Machine-learning estimates, not calculations

ML-HSE06 gives Ga at a site normally held by Si as a nearest neighbour of Sn at a site normally held by C in 4H-SiC [P63mc] (remark: shallow levels aren't counted) a (0/-1) level measured from the valence band maximum of 1.6 eV.
ML-predicted HSE06 predicts that Be on O's site next to Se on O's site in wurtzite BeO has a defect-pair binding energy for Be_O(+2) + Se_O(0) → Be_O–Se_O(+2) of 1.59 eV.